Surrogate-model predictions for known or invented materials (not calculations):

With ML-r²SCAN+rVV10, we obtain for the Ag2NiGeS4 (0 0 1) surface [I-42m] a vacuum work function of 4.85 eV.
Calculations on ScZn3Cr3InO10 [P21/c] with ML-r²SCAN+U yield an electron band mass of 0.70 mₑ.
With ML-DFT (r2SCAN), we obtain for ScSb24As7S48 [Cm] a shear modulus of elasticity of 12.6 GPa.
With ML-r²SCAN with HSE06's shift, we obtain for amorphous B66Si34 oxide (remark: a learned potential made the glass; this method failed a lab check) a predicted band gap energy by the Tauc method of 8.12 eV.
Calculations on NH4FeVO4·H2O [Pc] with ML-r²SCAN+U+rVV10 and HSE06 yield a static dielectric constant of 8.6.
Calculations on CaZn2(AsO4)2 [P-1] with ML-hybrid DFT (HSE06) yield a static dielectric constant of 8.4.
Calculations on Zr in Ag at 850 K with ML-DFT (r2SCAN) yield a Gibbs energy of GB segregation of -0.13 eV.
With ML-HSE06 + SOC, we obtain for a Ge0.25Si0.75/Ge0.6875Si0.3125 heterostructure on a (001) GaAs0.875Sb0.125 substrate (remark: this method failed a lab check) a VBO (first layer − the second layer) of -0.23 eV.
With ML-r²SCAN with HSE06's shift, we obtain for amorphous N38Zr32Y30 oxide (remark: a learned potential made the glass; this method failed a lab check) a predicted band gap energy by the Tauc method of 4.27 eV.
Calculations on the Pd2Pt2Au3 (1 0 -1) surface [C2/m] with ML-DFT (r2SCAN) yield a DFT-r2SCAN COOH adsorption energy of -1.15 eV.
Calculations on Rh2Si on a GaN (0001) substrate with ML-r²SCAN with HSE06 band edges (remark: this method failed a lab check) yield a Schottky barrier Φ_n of 1.22 eV.
With an ML model of a dielectric-dependent hybrid + SOC, we obtain for an AgNbO3/SrTi0.5Hf0.5O3 heterostructure on a (001) SrTiO3 substrate (remark: this method failed a lab check) a CBO (second layer − the first layer) of 1.50 eV.
With ML-hybrid DFT (HSE06), we obtain for C24H22CuN4O4 [P-1] a predicted band gap E_g of 3.45 eV.
With ML-DFT (r2SCAN), we obtain for BePd on an InP (001) substrate an interfacial energy per unit area (γ_int) of 0.76 J/m^2.
Calculations on Pbcn W2C(101) on I41/a HfSiO4(112) with ML-r²SCAN+rVV10 (remark: this method failed a lab check) yield an ideal work of separation (W_sep) of 2.29 J/m^2.
With ML-r²SCAN+D3, we obtain for amorphous Ge13Sb26Se61 (remark: a learned potential made the glass) a predicted E_gap (excl. tail states) of 1.64 eV.